Formula	Symmetry	Theory	Highest polar longitudinal frequency [cm-1]
SrCTeO6	P-31c	ML-DFT (r2SCAN)	1201